| crystal | functional | remark | predicted energy gap including band tails [eV] |
|---|---|---|---|
| non-crystalline Al15.3Mg13.3Si10.1Ti1.6O59.7 | ML-r²SCAN | a learned potential made the glass | 3.61 |